Estimated by a model fitted to DFT

1. Pt$_{3}$Si(10-1)/ZrOS(110): ML-predicted r2SCAN+rVV10 (remark: this method failed a lab check: work of separation) work of separation 1.63 J/m²
2. P63/mmc PtSn(10-10) on Pnma Co2Si(101): ML-predicted r2SCAN+rVV10 work of separation 2.67 J/m²
3. Hf$_{3}$Si$_{2}$(100)/hexagonal CdS(11-20): ML-predicted r2SCAN+rVV10 (remark: this method failed a lab check: work of separation) work of separation 2.52 J/m²
4. TiCoSb(110)/BaSnO$_{3}$(110): ML-predicted r2SCAN+rVV10 work of separation 2.51 J/m²
5. I4/mmm RbAgO(110) on Pna21 BeSiN2(100): ML-predicted r2SCAN+rVV10 work of separation 1.37 J/m²
6. Pnma Sr2Si(001) on Fm-3m SrS(100): ML-predicted r2SCAN+rVV10 work of separation 0.61 J/m²
7. Mo$_{3}$Ga(100)/TaO$_{2}$(100): ML-predicted r2SCAN+rVV10 work of separation 2.61 J/m²
8. Pb(111)/CoSn$_{2}$(100): ML-predicted r2SCAN+rVV10 work of separation 1.2 J/m²
9. Cmcm YGe(001) on P6/mmm HfB2(11-20): ML-predicted r2SCAN+rVV10 work of separation 2.76 J/m²
10. LaGa$_{2}$(10-12)/LaCd(100): ML-predicted r2SCAN+rVV10 work of separation 2.17 J/m²
11. Cu$_{2}$HgSiS$_{4}$(110)/TbAsO$_{4}$(110): ML-predicted r2SCAN+rVV10 work of separation 0.52 J/m²
12. P4/mmm FePt(100) on R-3m Cs2O(10-14): ML-predicted r2SCAN+rVV10 (remark: this method failed a lab check: work of separation) work of separation 1.6 J/m²
13. Mo$_{3}$Ge(100)/Co$_{2}$MnSn(111): ML-predicted r2SCAN+rVV10 work of separation 4.75 J/m²
14. tetragonal MoO$_{2}$(100)/NbTe$_{4}$(111): ML-predicted r2SCAN+rVV10 work of separation 0.55 J/m²
15. Ce(001) on a LiGaO$_{2}$(010) substrate: ML-predicted r2SCAN+rVV10 (remark: this method failed a lab check: a work of adhesion's change between two substrates) work of separation 2.36 J/m²
16. Hf$_{3}$Te$_{2}$(001)/SrZn$_{2}$P$_{2}$(10-11): ML-predicted r2SCAN+rVV10 (remark: this method failed a lab check: work of separation) work of separation 0.38 J/m²